Properties predicted by machine learning for materials that may not exist (not calculations).

* rhombohedral Bi2Se3(0001)/antifluorite Na2Te(111) heterojunction: ML-r2SCAN+rVV10 with HSE06 band edges valence offset (film less substrate) -0.83 eV
* orthorhombic SrCaGe(001)/hexagonal MoSe2(0001) heterojunction, lattice match 2: ML-r2SCAN+rVV10 with HSE06 band edges valence offset (film less substrate) 0.97 eV
* tetragonal PbClF(001)/cubic Si(110) heterojunction: ML-r2SCAN+rVV10 with HSE06 band edges valence offset (film less substrate) -2.87 eV
* Fm-3m ThO2(110) on Fd-3m Si(111): ML-r2SCAN+rVV10 with HSE06 band edges valence offset (film less substrate) -3.54 eV
* orthorhombic Ag3AsS4(010)/cubic CdSe(100) heterojunction: ML-r2SCAN+rVV10 with HSE06 band edges valence offset (film less substrate) -0.15 eV
* cubic BaS(100)/cubic AlP(110) heterojunction: ML-r2SCAN+rVV10 with HSE06 band edges valence offset (film less substrate) -0.60 eV
* rhombohedral InSe(0001)/orthorhombic AlGaN2(100) [wurtzite (11-20)] heterojunction, lattice match 2: ML-r2SCAN+rVV10 with HSE06 band edges valence offset (film less substrate) 0.83 eV
* R-3 CaPdF6(01-12) on P63mc MgTe(10-10): ML-r2SCAN+rVV10 with HSE06 band edges valence offset (film less substrate) -3.10 eV
* monoclinic TaON(111)/BaMg2Tl2(0001) [P-3m1] heterojunction, lattice match 2: ML-r2SCAN+rVV10 with HSE06 band edges valence offset (film less substrate) -2.75 eV
* rhombohedral RbIO3(11-20)/orthorhombic In4Te3(100) heterojunction, lattice match 2: ML-r2SCAN+rVV10 with HSE06 band edges valence offset (film less substrate) -2.86 eV
* hexagonal CuScO2(11-20)/TiO2(100) [P4_2/mnm] heterojunction: ML-r2SCAN+rVV10 with HSE06 band edges valence offset (film less substrate) 1.76 eV
* R3m InSe(0001) on F-43m ZnS(110): ML-r2SCAN+rVV10 with HSE06 band edges valence offset (film less substrate) 1.06 eV